Surrogate-model predictions

When the K(110)/TiSi2(111) (C54 structure) interface is calculated with ML-r2SCAN+rVV10 (remark: this method has passed no lab check, and failed one on pairs that react), the work of separation is 1.02 J/m².

We ran ML-r2SCAN+rVV10 on InNbO4(110) [P2/c] grown on YAlO3(100) [Pnma] and found that its work of separation is 2.24 J/m².

We ran ML-r2SCAN+rVV10 on Fm-3m Th(100) on Pm-3m ScAl3(111) and found that its work of separation is 2.34 J/m².

When Pm-3m YPd3(111) on Fm-3m InTe(111) is calculated with ML-r2SCAN+rVV10, the work of separation is 2.06 J/m².

When HfTe3(001) [P2_1/m] grown on IrGe4(10-11) [P3_121] is calculated with ML-r2SCAN+rVV10, the work of separation is 0.51 J/m².

We ran ML-r2SCAN+rVV10 on F-43m CdS(110) on R-3c Al2O3(0001) and found that its work of separation is 1 J/m².

We ran ML-r2SCAN+rVV10 on Ru(0001) [P6_3/mmc] grown on CoSi2(110) [Fm-3m] and found that its work of separation is 4.68 J/m².

When V3Ge(110) [Pm-3n] grown on PtAl(100) [P2_13] is calculated with ML-r2SCAN+rVV10, the work of separation is 3.97 J/m².

We ran ML-r2SCAN+rVV10 on Pm-3m TiRe(100) on F-43m CuI(100) (remark: this method failed a lab check: work of separation) and found that its work of separation is 1.83 J/m².

When the Nb(110)/NiSi(011) (MnP structure) interface is calculated with ML-r2SCAN+rVV10 (remark: this method has passed no lab check, and failed one on pairs that react), the work of separation is 3.83 J/m².

We ran ML-r2SCAN+rVV10 on the Na(110)/Mo5Si3(101) (W5Si3 structure) interface (remark: this method has passed no lab check, and failed one on pairs that react) and found that its work of separation is 1.52 J/m².

We ran ML-r2SCAN+rVV10 on Pm-3m NdCd(100) on Fd-3m SrPd2(100) and found that its work of separation is 3.01 J/m².